Neural-network predictions for possibly hypothetical materials:

Within ML-r2SCAN with HSE06 band edges, iron replacing zinc in Zn₃BeSe₄ (P4̄3m, no. 215) (remark: further charges may be stable) is found to have a (0/-) level relative to the valence band maximum of 2.6 eV.
the Hg₀.₃₇₅Zn₀.₆₂₅S/germanium heterojunction on a (001) Si substrate was studied in ML-HSE06 + SOC (remark: this method failed a lab check), where its valence band offset of Hg₀.₃₇₅Zn₀.₆₂₅S with respect to Ge equals -1.6 eV.
The (011̄1) face of Zn₂BP₇Te₂₄ (R3m, no. 160) was studied in ML-r2SCAN+rVV10, where its E_surf equals 0.3 J m-2.
Na₂HgGeSe₄ (Pmn2₁, no. 31) was studied in ML-r²SCAN, where its clamped-ion dielectric permittivity ε(∞) equals 5.7.
Within ML-r²SCAN, a neutral vacant rhodium site in Ti₃RhAu₂N (Fd3̄m, no. 227) (at the Rh-rich extreme) is found to have a defect formation energy of 2.0 eV.
an amorphous SiO₂/HfO₂ stack with an oxide layer whose cations are 75% dysprosium and 25% carbon was studied in ML-r²SCAN (remark: a learned potential made the glass; this method failed a lab check; the HfO2 is largely crystalline), where its threshold voltage shift ΔV_th equals -0.38 V.
Within ML-r²SCAN, Y₄Ir₂Cu (P1, no. 1) is found to have an E_f of -0.6 eV atom⁻¹.
non-crystalline As₂₄Sb₂₉Se₂₉Te₁₈ was studied in ML-r2SCAN+rVV10 (remark: a learned potential made the glass), where its E_form equals 0.0 eV atom⁻¹.